# Neural-network predictions for possibly hypothetical materials

ML-r²SCAN + SOC gives Na3Sc3HfS8 (space group R-3m) a linear spin-splitting coefficient of the conduction band of 0.0000 eV Å.